## interface of KSb0.75Nb0.25O3 with SrTiO3 on BaHf0.25Ge0.75O3(001)
an ML model of a dielectric-dependent hybrid+SOC results
remark: this method failed a lab check
barrier height for holes going from the first layer to the second layer: -0.76 eV

## CaSnO3/LaScO3 on Y0.5Bi0.5Sc0.75Lu0.25O3(001)
an ML model of a dielectric-dependent hybrid+SOC results
remark: this method failed a lab check
barrier height for holes going from the first layer to the second layer: -0.81 eV